ML estimates for materials that may not exist

When the (011) surface plane of samarium orthoantimonate (SmSbO4) in No. 14 (from the bulk band edges) is calculated with ML-DFT-r2SCAN (remark: 4f levels left out), the VBM depth below vacuum is 7.2 eV.